# Estimates from a network trained on simulations (not simulated directly)

- fcc Al(111) on a X1-La2SiO5(010) substrate: ML-r2SCAN+rVV10 (remark: this method failed a lab check) work of separation 0.8 J/m²
- fcc Ag(111) on a cubic RbH(100) substrate: ML-r2SCAN+rVV10 (remark: this method failed a lab check) work of separation 0.5 J/m²
- fcc Ag(111) on a monoclinic Nb2Se(001) substrate: ML-r2SCAN+rVV10 (remark: this method failed a lab check) work of separation 1.3 J/m²
- cubic SiC2N4(100) on a monoclinic Ba2ZnO3(001) substrate: ML-r2SCAN+rVV10 (remark: this method failed a lab check) work of separation 1.5 J/m²
- hexagonal TiB2(10-12) on a monoclinic Ta2O5(100) substrate: ML-r2SCAN+rVV10 (remark: this method failed a lab check) work of separation 2.5 J/m²
- cubic ThN(100) on a tetragonal Ti2N(110) substrate: ML-r2SCAN+rVV10 (remark: this method failed a lab check) work of separation 3.0 J/m²
- Fm-3m BaF2(110) on P63/mmc WS2(0001): ML-r2SCAN+rVV10 (remark: this method failed a lab check) work of separation 0.3 J/m²
- tetragonal W5Si3(100) on a hexagonal WC(10-10) substrate: ML-r2SCAN+rVV10 (remark: this method failed a lab check) work of separation 3.5 J/m²
- trigonal Ge2As2Te5(0001) on a tetragonal NaMgAs(001) substrate: ML-r2SCAN+rVV10 (remark: this method failed a lab check) work of separation 0.4 J/m²
- cubic VH2(111) on a hexagonal NdGa2(10-11) substrate: ML-r2SCAN+rVV10 (remark: this method failed a lab check) work of separation 1.7 J/m²
- P63/mmc MoS2(0001) on I4/m Nb4N5(100): ML-r2SCAN+rVV10 (remark: this method failed a lab check) work of separation 0.9 J/m²
- cubic BaF2(111) on a hexagonal TlInS2(0001) substrate: ML-r2SCAN+rVV10 (remark: this method failed a lab check) work of separation 0.2 J/m²
- Pm-3m PrB6(111) on P63/mmc MoTe2(0001): ML-r2SCAN+rVV10 (remark: this method failed a lab check) work of separation 0.5 J/m²
- cubic NaCl(110) on a rock-salt MgO(100) substrate: ML-r2SCAN+rVV10 (remark: this method failed a lab check) work of separation 0.3 J/m²
- I4/mcm W5Si3(101) on P6/mmm GaB2(0001): ML-r2SCAN+rVV10 (remark: this method failed a lab check) work of separation 3.3 J/m²
- P63/mmc Re(0001) on Pnna BiTaO4(010): ML-r2SCAN+rVV10 (remark: this method failed a lab check) work of separation 1.1 J/m²
- hexagonal Ti5Si3(10-10) on a trigonal Si3N4(10-10) substrate: ML-r2SCAN+rVV10 (remark: this method failed a lab check) work of separation 3.8 J/m²
- P-6m2 WC(11-20) on R-3m RbNdO2(10-14), fit 3: ML-r2SCAN+rVV10 (remark: this method failed a lab check) work of separation 1.6 J/m²
- orthorhombic InVO4(010) on a rhombohedral MgCN2(01-12) substrate: ML-r2SCAN+rVV10 (remark: this method failed a lab check) work of separation 0.8 J/m²
- P4/nmm LaSF(001) on Pmc21 AlGaN2(010) [wurtzite (10-10)]: ML-r2SCAN+rVV10 (remark: this method failed a lab check) work of separation 1.1 J/m²
- cubic ScS(100) on a cubic CdSe(110) substrate: ML-r2SCAN+rVV10 (remark: this method failed a lab check) work of separation 0.7 J/m²
- hexagonal AuSn(0001) on an orthorhombic Sr3As4(010) substrate: ML-r2SCAN+rVV10 (remark: this method failed a lab check) work of separation 1.2 J/m²
- cubic Ag3PO4(110) on a half-Heusler LiZnP(110) substrate: ML-r2SCAN+rVV10 (remark: this method failed a lab check) work of separation 1.5 J/m²
- trigonal Rb2PtC2(11-20) on a rhombohedral InSe(0001) substrate: ML-r2SCAN+rVV10 (remark: this method failed a lab check) work of separation 0.3 J/m²
- Fd-3m MgCu2(110) on Pbam PbZrO3(100): ML-r2SCAN+rVV10 (remark: this method failed a lab check) work of separation 1.3 J/m²
- rock-salt KF(100) on a trigonal Ti2O(10-10) substrate: ML-r2SCAN+rVV10 (remark: this method failed a lab check) work of separation 1.2 J/m²
- rhombohedral PdCoO2(0001) on a cubic RhSi(100) substrate: ML-r2SCAN+rVV10 (remark: this method failed a lab check) work of separation 4.5 J/m²
- tetragonal MnPd(001) on a monoclinic NdSe2(100) substrate: ML-r2SCAN+rVV10 (remark: this method failed a lab check) work of separation 1.6 J/m²
- cubic TmAu(110) on a tetragonal FeGa3(111) substrate: ML-r2SCAN+rVV10 (remark: this method failed a lab check) work of separation 2.5 J/m²
- rock-salt ThP(100) on a tetragonal BaHfN2(001) substrate: ML-r2SCAN+rVV10 (remark: this method failed a lab check) work of separation 0.9 J/m²
- tetragonal MoO2(101) on a tetragonal Cu2CdGeSe4(001) substrate: ML-r2SCAN+rVV10 (remark: this method failed a lab check) work of separation 0.9 J/m²
- delafossite PtCoO2(0001) on a GaB2(0001) [P6/mmm] substrate: ML-r2SCAN+rVV10 (remark: this method failed a lab check) work of separation 6.0 J/m²